Crystal & Space group & Case & Theory & Remark & Result \\
\hline
C2 BaTi2O5(001) on R-3m LaCuO2(01-12) & - & - & ML-r²SCAN+rVV10 with HSE06 band edges & - & valence band offset of the film with respect to the substrate -0.9 eV \\
trigonal Tl$_2$Al$_2$Sb$_2$O$_7$ & P$\bar{3}$m1 & $\mathrm{Vac_{O}}^{×}$, O-rich & ML-r²SCAN+rVV10 & - & E$_{form}$ 4.6 eV \\
tetragonal BaLa$_2$ZnO$_5$ & I4/mcm & $\mathrm{N_{O}}$ & ML-HSE06 & further charges may be stable & acceptor ionization energy (−/0) 1.7 eV \\
amorphous SiO$_2$-TiO$_2$-B$_2$O$_3$-Al$_2$O$_3$ (molar ratio 80.6:11.8:4.8:2.7) & - & - & ML-r2SCAN & a learned potential made the glass & static dielectric constant 4.4 \\
Pr3Mg9Ge2Pd4 & P-62m & - & ML-r2SCAN & - & enthalpy of formation -0.6 eV/atom \\
amorphous ZrO$_2$-HfO$_2$-GeO$_2$ (molar ratio 44:30:26) & - & - & ML-r²SCAN+rVV10 & a learned potential made the glass & mass density ρ$_m$ 6.3 g/cm³ \\
monoclinic La$_4$Sc$_2$Al$_3$Si$_2$Rh$_5$ & P2/m & - & ML-r2SCAN & - & enthalpy of formation -0.9 eV/atom \\
tetragonal YHfSi$_2$Rh & P$\bar{4}$ & - & ML-PBEsol + spin-orbit coupling & - & resistivity ρ at 300 K 65 μΩ·cm \\
amorphous Fe88B6Co6 & - & - & ML-r2SCAN & a learned potential made the glass; the modulus is about 15% above a fully relaxed glass's & Young's modulus 151 GPa \\
monoclinic ordered Ge$_{0.5}$Si$_{0.5}$Te$_{0.5}$Se$_{1.5}$ & Cc & - & ML-HSE06 & - & high-frequency dielectric constant ε$_∞$ 6.9 \\
monoclinic CaCr$_2$N$_3$ & C2/m & - & ML-r2SCAN & - & compression modulus 194 GPa \\
monoclinic SrZn(O$_2$)$_2$ & P2$_1$/c & - & ML-HSEsol & - & predicted energy band gap 4.5 eV \\
triclinic ordered SrZr$_{0.75}$Ti$_{0.25}$O$_3$ & P$\bar{1}$ & - & ML-r2SCAN & - & predicted energy band gap 3.2 eV \\
trigonal Hf$_2$ZrN$_2$(10$\bar{1}$4) & P$\bar{3}$c1 & - & ML-RPBE & - & RPBE-calculated hydrogen adsorption energy ΔE_H* -1.2 eV \\
Ca3(AcO3)As & P63/mmc & (10-12) surface & ML-r²SCAN+rVV10 & - & E$_{surf}$ 1.0 J/m² \\
ZnFe$_2$O$_4$(110) deposited on In$_2$O$_3$(110) & - & - & ML-r²SCAN+rVV10 & this method failed a lab check & W$_{sep}$ 2.0 J/m² \\
amorphous La$_2$O$_3$-PbO (molar ratio 52.7:47.3) & - & - & ML-r²SCAN+rVV10 & a learned potential made the glass & mass density ρ$_m$ 6.8 g/cm³ \\
orthorhombic Sr$_2$YGaSe$_5$ & Cmc2$_1$ & - & ML-r2SCAN & - & effective mass of a hole (m*$_h$) 1.0 m_0 \\
Nb2In7N & P-6m2 & - & ML-r2SCAN & - & plasma frequency ω$_p$ 5.0 eV \\
tetragonal ordered LiAl$_{0.5}$Ga$_{0.5}$Se$_2$ & I$\bar{4}$ & - & ML-r²SCAN+rVV10 & - & effective mass of a hole (m*$_h$) 0.9 m_0 \\
orthorhombic Sr$_3$Cu$_8$Al$_{16}$Ce$_5$O$_{48}$ & Pmmm & - & ML-r2SCAN & - & enthalpy of formation -2.8 eV/atom \\
orthorhombic Ta$_2$NiP$_5$ & Cmcm & - & ML-r²SCAN+rVV10 & - & enthalpy of formation -0.6 eV/atom \\
rhombohedral Sb$_3$Si$_5$As$_6$ & R3 & - & ML-r²SCANh & - & high-frequency dielectric constant ε$_∞$ 10 \\
Re(10$\bar{1}$1)/Li$_2$AgSb(110) & - & - & ML-r²SCAN+rVV10 with HSE06 band edges & this method failed a lab check & electron Schottky barrier 0.7 eV \\
Mg3Pd4Bi & R-3m & - & ML-r²SCAN+rVV10 & - & predicted energy band gap 0.0 eV \\
monoclinic CuHf$_2$O$_5$ & P2$_1$ & $\mathrm{Vac_{Cu}}$ migration, ion charge: 2, path: the easiest & ML-HSE06 on a learned potential's paths & - & barrier height for migration 1.5 eV \\
triclinic Mg$_2$Y$_2$Se$_5$ & P$\bar{1}$ & - & ML-r2SCAN & - & predicted energy band gap 2.1 eV \\
amorphous SiO$_2$-CaO (molar ratio 81:19) & - & - & ML-r²SCAN+rVV10 & a learned potential made the glass & Young's modulus 65 GPa \\
Mn2Ti3In & I4/mmm & - & ML-r2SCAN & - & plasma frequency ω$_p$ 2.8 eV \\
C8F8 & I41/a & - & ML-HSE06 & - & predicted energy band gap 5.6 eV \\
rhombohedral Nb$_2$ZnNi$_2$O$_8$ & R$\bar{3}$m & $\mathrm{Nb_{Ni}}$ & ML-r²SCAN with HSE06 band edges & further charges may be stable & donor level (0/+) above E$_v$ 3.7 eV \\
KLi2Cd3Cu2Po2Te6 & Cmm2 & - & ML-r2SCAN & - & predicted energy band gap 0.0 eV \\